Output of a DFT surrogate for real and hypothetical materials.

[ML-r2SCAN meta-GGA] a-SiO₂/(Gd,Yb)Ox/a-HfO₂ (Gd:Yb = 50:50 in the interlayer) (remark: a learned potential made the glass; this method failed a lab check; the HfO2 is largely crystalline): shift in threshold voltage = -0.374 V
[ML-r2SCAN meta-GGA] a-SiO₂/(La,Te)Ox/a-HfO₂ (La:Te = 75:25 in the interlayer) (remark: a learned potential made the glass; this method failed a lab check; the HfO2 is largely crystalline): shift in threshold voltage = -0.617 V
[ML-r2SCAN meta-GGA] a-SiO₂/(P,Nb)Ox/a-HfO₂ (P:Nb = 50:50 in the interlayer) (remark: a learned potential made the glass; this method failed a lab check; the HfO2 is largely crystalline): shift in threshold voltage = -0.392 V
[ML-r2SCAN meta-GGA] a-SiO₂/(Eu,Nb)Ox/a-HfO₂ (Eu:Nb = 50:50 in the interlayer) (remark: a learned potential made the glass; this method failed a lab check; the HfO2 is largely crystalline): shift in threshold voltage = -0.236 V
[ML-r2SCAN meta-GGA] a-SiO₂/(W,Pt)Ox/a-HfO₂ (W:Pt = 75:25 in the interlayer) (remark: a learned potential made the glass; this method failed a lab check; the HfO2 is largely crystalline): shift in threshold voltage = -0.359 V
[ML-r2SCAN meta-GGA] amorphous SiO2/HfO2 with an oxide layer of 75% Nb and 25% Nd (remark: a learned potential made the glass; this method failed a lab check; the HfO2 is largely crystalline): shift in threshold voltage = -0.239 V
[ML-r2SCAN meta-GGA] a-SiO₂/(Ta,Tc)Ox/a-HfO₂ (Ta:Tc = 75:25 in the interlayer) (remark: a learned potential made the glass; this method failed a lab check; the HfO2 is largely crystalline): shift in threshold voltage = -0.316 V
[ML-r2SCAN meta-GGA] a-SiO₂/(Sr,Nb)Ox/a-HfO₂ (Sr:Nb = 75:25 in the interlayer) (remark: a learned potential made the glass; this method failed a lab check; the HfO2 is largely crystalline): shift in threshold voltage = -0.963 V
[ML-r2SCAN meta-GGA] a-SiO₂/(Dy,Cs)Ox/a-HfO₂ (Dy:Cs = 75:25 in the interlayer) (remark: a learned potential made the glass; this method failed a lab check; the HfO2 is largely crystalline): shift in threshold voltage = -0.739 V
[ML-r2SCAN meta-GGA] amorphous SiO₂/HfO₂ stack with an oxide layer whose cations are 50% barium and 50% thallium at a combined areal density of 3.6×10¹⁴ cm⁻² (remark: a learned potential made the glass; this method failed a lab check; the HfO2 is largely crystalline): shift in threshold voltage = -1.284 V
[ML-r2SCAN meta-GGA] a-SiO₂/(Ti,Ca)Ox/a-HfO₂ (Ti:Ca = 75:25 in the interlayer) (remark: a learned potential made the glass; this method failed a lab check; the HfO2 is largely crystalline): shift in threshold voltage = -0.266 V
[ML-r2SCAN meta-GGA] a-SiO₂/(Po,Pr)Ox/a-HfO₂ (Po:Pr = 50:50 in the interlayer) (remark: a learned potential made the glass; this method failed a lab check; the HfO2 is largely crystalline): shift in threshold voltage = -0.793 V